| compound | space group | method | linear-in-k valence-band spin-splitting parameter [eV Å] |
|---|---|---|---|
| Sr2CaSnS4 | P2/m | ML-r2SCAN+SOC | 0.0000 |
| C11H11GaF2O3S | P-1 | ML-r2SCAN+SOC | 0.0000 |
| Sr2LaAlSe5 | Cmc21 | ML-r2SCAN+SOC | 0.0930 |
| RbGa2PbIBr8 | P-1, #2 | ML-r2SCAN+SOC | 0.0000 |
| Ba2AgYO4 | P4/mmm, #123 | ML-r2SCAN+SOC | 0.0000 |
| NaGeN | Pnma, #62 | ML-r2SCAN+SOC | 0.0000 |
| TlLaTeSe | R-3m | ML-r2SCAN+SOC | 0.0000 |
| Rb3K2NpO6 | C2/m, #12 | ML-r2SCAN+SOC | 0.0000 |
| Ba2AsBr | R-3m | ML-r2SCAN+SOC | 0.0000 |
| MnThSe3 | Cmcm, #63 | ML-r2SCAN+SOC | 0.0000 |
| NaPO3-I | - | ML-r2SCAN+SOC | 0.0000 |
| Fr2LiP | Cmcm, #63 | ML-r2SCAN+SOC | 0.0000 |
| Sr10Ca3SeS12 | I4mm, #107 | ML-r2SCAN+SOC | 0.0411 |
| CeHIBr | P-3m1 | ML-r2SCAN+SOC | 0.0000 |
| SrThCu2Cl8 | P-1, #2 | ML-r2SCAN+SOC | 0.0000 |
| Si14H10Ag2N2O9 | C2/c, #15 | ML-r2SCAN+SOC | 0.0000 |
| BaCuInTe3 | P-1, #2 | ML-r2SCAN+SOC | 0.0000 |
| In(SeO3)Br | P2_1/m, #11 | ML-r2SCAN+SOC | 0.0000 |
| Lu2Hf4O11 | C2/c, #15 | ML-r2SCAN+SOC | 0.0000 |
| TlMgCl3 | Pnma, #62 | ML-r2SCAN+SOC | 0.0000 |
| Mg3BeTe4 | P-43m, #215 | ML-r2SCAN+SOC | 0.1051 |
| C16H12O2S | P-1 | ML-r2SCAN+SOC | 0.0000 |
| Cs2Ca(CO3)2 | R-3m | ML-r2SCAN+SOC | 0.0000 |
| AgScSe2 | R-3m, #166 | ML-r2SCAN+SOC | 0.0000 |
| Sr2Ca(BO3)2 | C2/m, #12 | ML-r2SCAN+SOC | 0.0000 |
| RbPd2S3 | R-3m, #166 | ML-r2SCAN+SOC | 0.0000 |
| Rb2BaPb2S4 | C2/m, #12 | ML-r2SCAN+SOC | 0.0000 |
| KUSbO6 | Imma | ML-r2SCAN+SOC | 0.0000 |
| K3Ba2NaBr6Cl2 | Pm | ML-r2SCAN+SOC | 0.0816 |
| K2NaTlI4 | P2/m, #10 | ML-r2SCAN+SOC | 0.0000 |
| Tl2S5 | C2/m, #12 | ML-r2SCAN+SOC | 0.0000 |
| Li2Bi2SeS3 | I422, #97 | ML-r2SCAN+SOC | 0.3897 |